Neither calculated nor measured, every value below is a machine-learned model's estimate of what the named method would find. Some random noise has been added.

Evaluating the segregation energy (dopant energy at the best interface site minus that inside the semiconductor) for interstitial B at the interface of Si(001) with an overlayer of Mg (remark: an idealized interface) with ML-estimated r2SCAN gives -2.1 eV.
With exchange and correlation described by ML-estimated r2SCAN+rVV10, the relaxed work of separation (cost per unit area of detaching the film, with the impurity on the more favourable face) for the Sn(100)-on-lithiophosphate-type Li3PO4(110) interface carrying 10.4 F atoms per square nanometre (remark: this method failed a lab check: a work of adhesion's change between two substrates) is 0.7 J/m2.
If ML-estimated r2SCAN is used for AgMg(110) deposited over 9.0e14 atoms/cm² of B on Si-ended Ti3SiC2(0001) (312 MAX structure) (remark: not checked against measurements), the resulting impurity-modified work of separation is 1.41 J/m².
The ML-estimated r2SCAN number for the best-site segregation energy (interface minus semiconductor interior) of substitutional Sb on the Ge site where Mo3Si meets Ge(110) (remark: an idealized interface) is about -1.51 eV.
What does ML-estimated HSE06 give for the pairing energy (isolated neutral defects minus neutral pair, positive if bound) of the Ge-on-Ti substitution and an empty O lattice site in adjacent positions in the tetragonal SrTiO3 lattice? 0.1 eV.
For the Li interstitial adjacent to one Cr atom in an interstitial position in Ge (Fd-3m) (remark: all defects neutral), the defect-pair binding energy expected from ML-estimated HSE06 is 0.6 eV.
